Machine-learning estimates, not calculations

We ran ML-r2SCAN+rVV10 on Ca(111) [Fm-3m] deposited on NbN(10-10) [P-6m2] and found that its interface separation energy is 2.5 J/m2.
We ran ML-r2SCAN+rVV10 on Pt2Ge3(100) [Pnma] deposited on Pb3O4(110) [Pbam] (remark: this method failed a lab check: work of separation) and found that its interface separation energy is 1.4 J/m2.
We ran ML-r2SCAN+rVV10 on YGe(001) [Cmcm] deposited on K3Sb(0001) [P63/mmc] (remark: this method failed a lab check: work of separation) and found that its interface separation energy is 0.7 J/m2.
We ran ML-r2SCAN+rVV10 on AuSn4(010) [Ccce] deposited on MoS2(0001) [R3m] (remark: this method failed a lab check: work of separation) and found that its interface separation energy is 0.3 J/m2.
When Pnma PdSi(101) on I222 Ag2BaSnSe4(010) is calculated with ML-r2SCAN+rVV10 (remark: this method failed a lab check: work of separation), the interface separation energy is 1.1 J/m2.
When P21/c Pt5Se4(001) on Cmcm HfTe5(021) is calculated with ML-r2SCAN+rVV10, the interface separation energy is 0.5 J/m2.
We ran ML-r2SCAN+rVV10 on CuGaS2(110) [I-42d] deposited on RbSmSe2(10-14) [R-3m] and found that its interface separation energy is 0.5 J/m2.
We ran ML-r2SCAN+rVV10 on CuInSe2(101) [I-42d] deposited on BeO(10-10) [P63mc] and found that its interface separation energy is 0.3 J/m2.
When RuAl(110) [Pm-3m] deposited on Na(110) [Im-3m] is calculated with ML-r2SCAN+rVV10, the interface separation energy is 1.4 J/m2.
When HoNiSb(110) [F-43m] deposited on CuInO2(01-12) [R-3m] is calculated with ML-r2SCAN+rVV10, the interface separation energy is 1.9 J/m2.
When Ru(0001) [P63/mmc] deposited on TbAs(100) [Fm-3m] is calculated with ML-r2SCAN+rVV10, the interface separation energy is 2.8 J/m2.
We ran ML-r2SCAN+rVV10 on P63/mmc TiSe(10-10) on Pn-3m SiC2N4(100) (remark: this method failed a lab check: work of separation) and found that its interface separation energy is 1.6 J/m2.
We ran ML-r2SCAN+rVV10 on Ag(111) [Fm-3m] deposited on TmIn3(100) [Pm-3m] and found that its interface separation energy is 1.8 J/m2.
When HfSe3(10-1) [P21/m] deposited on TlInS2(0001) [P63/mmc] is calculated with ML-r2SCAN+rVV10, the interface separation energy is 0.3 J/m2.
When SrMoO3(110) with a CoAl(110) overlayer is calculated with ML-r2SCAN+rVV10 (remark: this method has passed no lab check, and failed one on pairs that react), the work of interfacial separation per unit area is 1.9 J/m2.
We ran ML-r2SCAN+rVV10 on Al4C3(0001) [R-3m] deposited on Pd3P2S8(0001) [P-3m1] and found that its interface separation energy is 0.3 J/m2.
When P63/mmc Zr(10-10) on Im-3m W(100) is calculated with ML-r2SCAN+rVV10, the interface separation energy is 5.5 J/m2.
When AgLaOS(102) [P4/nmm] deposited on Cu2CdGeSe4(001) [I-42m] is calculated with ML-r2SCAN+rVV10, the interface separation energy is 0.8 J/m2.
When Mo2B(101) with a Pd(111) overlayer is calculated with ML-r2SCAN+rVV10 (remark: this method has passed no lab check, and failed one on pairs that react), the work of interfacial separation per unit area is 4.5 J/m2.
We ran ML-r2SCAN+rVV10 on V3Sn(100) [Pm-3n] deposited on FeAl6(111) [Cmcm] and found that its interface separation energy is 3.5 J/m2.
We ran ML-r2SCAN+rVV10 on TiB(210) with a RuAl(110) overlayer (remark: this method has passed no lab check, and failed one on pairs that react) and found that its work of interfacial separation per unit area is 4.6 J/m2.
We ran ML-r2SCAN+rVV10 on CaBr2(010) [Pnnm] deposited on TiO2(110) [P42/mnm] and found that its interface separation energy is 0.8 J/m2.
We ran ML-r2SCAN+rVV10 on FeCo(110) [Pm-3m] deposited on BaSiF6(11-20) [R-3m] (remark: this method failed a lab check: work of separation) and found that its interface separation energy is 0.5 J/m2.
We ran ML-r2SCAN+rVV10 on Er(0001) [P63/mmc] deposited on W5Si3(110) [I4/mcm] and found that its interface separation energy is 3.7 J/m2.
When ScRh3(100) [Pm-3m] deposited on RuO2(110) [P42/mnm] is calculated with ML-r2SCAN+rVV10, the interface separation energy is 3.5 J/m2.
We ran ML-r2SCAN+rVV10 on YCo5(10-10) [P6/mmm] deposited on ZnSiN2(100) [Pna21] (remark: this method failed a lab check: work of separation) and found that its interface separation energy is 2.5 J/m2.
We ran ML-r2SCAN+rVV10 on Ca(111) on Li3PO4(110) (lithiophosphate structure) (remark: this method failed a lab check: a work of adhesion's change between two substrates) and found that its work of interfacial separation per unit area is 0.5 J/m2.
When Pnma IrSi(010) on Pm-3m AuZn(110) is calculated with ML-r2SCAN+rVV10, the interface separation energy is 2.7 J/m2.
We ran ML-r2SCAN+rVV10 on Ta4AlC3(0001) [P63/mmc] deposited on Rb2Te(111) [Fm-3m] (remark: this method failed a lab check: work of separation) and found that its interface separation energy is 1 J/m2.
When TiSi(110) [Pnma] deposited on 4H SiC(10-10) is calculated with ML-r2SCAN+rVV10 (remark: this method failed a lab check: work of separation), the interface separation energy is 2.7 J/m2.
We ran ML-r2SCAN+rVV10 on Pa-3 PtAs2(100) on R-3m KLaS2(10-14) and found that its interface separation energy is 0.6 J/m2.
When Mo2B(001) [I4/mcm] deposited on Nb3Sn(100) [Pm-3n] is calculated with ML-r2SCAN+rVV10, the interface separation energy is 4.8 J/m2.